A fitted model's guesses for known or invented materials (not first-principles results).

ML-r2SCAN run on Ca₂Mg₃Fe₃Sn₂O₁₄ (space group P1̄, #2) finished: electron Frohlich coupling = 3.40
ML-r²SCAN+rVV10 and r²SCAN run on Tm₂Mg₈Se₆S₅ (space group P1̄, #2) finished: electron Frohlich coupling = 1.78
ML-r2SCAN run on K₂LaF₅ (space group Pnma, #62) finished: electron Frohlich coupling = 17.5
ML-r²SCAN+rVV10 and r²SCAN run on RbSmSe₂ (space group R3̄m, #166) finished: electron Frohlich coupling = 2.01
ML-r2SCAN run on BaSr₂Si₂O₇ (space group Pmn2₁, #31) finished: electron Frohlich coupling = 3.04
ML-r2SCAN run on Y₂OS₂ (space group P2₁/c, #14) finished: electron Frohlich coupling = 3.10
ML-r2SCAN run on Sr₇Br₂F₁₂ (space group P6̄, #174) finished: electron Frohlich coupling = 4.0
ML-r²SCAN+rVV10 and r²SCAN run on SrCaMgP₂ (space group Cmc2₁, #36) finished: electron Frohlich coupling = 0.97
ML-r²SCAN+rVV10 and r²SCAN run on La(OH)₂Br (space group P2₁/m, #11) finished: electron Frohlich coupling = 5.8
ML-r2SCAN run on AlGa3Ag4Se8O24 (space group P4mm) finished: electron Frohlich coupling = 3.61
ML-r2SCAN run on NaLi₂As (space group Fm3̄m, #225) finished: electron Frohlich coupling = 0.91
ML-r2SCAN run on CdH₂SeS (space group Cm, #8) finished: electron Frohlich coupling = 1.17